Rough figures, taken from calculations and perturbed at random.

The solute-vacancy binding energy (positive = attractive) for Ga migration by the vacancy mechanism in Cu (Fm-3m, fcc, on Cu's site, paired with a vacancy of Cu), according to approximate r2SCAN meta-GGA, is 0.1 eV.
Turning to a C-on-O substitution neighboring a C-on-O substitution (C_O–C_O) in β-Ga2O3 (remark: C_O–C_O(+6) may not be converged; C_O–C_O(+4) may not be converged; the host may rearrange around C_O–C_O(+4); the host may rearrange around C_O–C_O(+6)), the approximate PBE0 charge-state transition level (+6/+4) referenced to the VBM amounts to 0.85 eV.
The approximate HSE06 hybrid DFT functional places the barrier to long-range migration in three dimensions for La migration by the interstitial mechanism in BAs (F-43m, zinc-blende, charge +3) (remark: r2SCAN's barrier changed by -0.31 eV from the smaller supercell to the larger, so it may not be converged in the cell's size; The final single points moved r2SCAN's barrier by +0.19 eV, so it depends on the k-points, or on which electronic state a run finds) at about 2.5 eV.
The table lists the approximate HSE06 hybrid DFT migration barrier height along [0 0 1] for Ti interstitial migration in polar orthorhombic HfO2 (Pca21, net charge +4) as about 3.2 eV.
Next is a film of tetragonal TiAl3 (112) on SiO2 (101) [P41212] (remark: this method failed a lab check: a barrier's change between two metals on one substrate), where approximate r2SCAN+rVV10 with HSE06 band edges puts the p-type Schottky barrier height at about 5.32 eV.
[approximate r2SCAN+rVV10 with HSE06 band edges] The n-type Schottky barrier height for a film of hexagonal WN (10-10) on orthorhombic Sr2Ta2O7 (010) (remark: this method failed a lab check: a barrier's change between two metals on one substrate) is 0.6 eV.
Modelling a Nb-on-Ti substitution neighboring a Na-on-Sr substitution (Nb_Ti–Na_Sr) in tetragonal TiSrO3 (I4/mcm) (remark: sensitive to the host's soft mode; the perfect host can distort, which the reference lacks) with approximate HSE06 hybrid DFT, one finds that the E_b (Fermi level at the host's own trapped hole's level, energy released on pairing) is about 0.09 eV.
Within the approximate r2SCAN+rVV10 with HSE06 band edges approximation, the valence band offset ΔE_v (positive if lower in BiOF) for PbFCl-type NdOCl (001) on top of tetragonal BiOF (001) (remark: 4f levels left out) takes the value 1.30 eV.
For the charge-state transition level (-1/-4) referenced to the VBM of an Y-on-Hf substitution neighboring a Ta-on-Hf substitution (Y_Hf–Ta_Hf) in ZrHfO4 (Pc, chemically ordered alloy) (remark: some electrons of Ta_Hf–Y_Hf(-4) may be the host's own), approximate HSE06 hybrid DFT yields 4.94 eV.
The valence band offset ΔE_v (positive if lower in Ge) for Si/Ge on Ge(110), according to approximate HSE06 with spin–orbit coupling, is -0.6 eV.
Here the valence band offset ΔE_v (positive if lower in In0.5625Al0.0625Ga0.375As) for In0.75Ga0.25As0.6875P0.3125/In0.5625Al0.0625Ga0.375As on InP(001) is given by approximate HSE06 with spin–orbit coupling as -0.1 eV.
In the approximate r2SCAN meta-GGA description of substitutional S on the Si site at the GaP/Si(001) interface (incorporated dose: 0.84x10^14 at/cm2), the interfacial segregation energy (Si bulk reference) is -0.32 eV.
Using approximate r2SCAN meta-GGA, we find that the ΔE_seg (InP bulk → interface) for Ga- or In-site Be at the In0.5Ga0.5As-on-InP(001) interface (incorporated dose: 0.72x10^14 at/cm2) is about -0.12 eV.
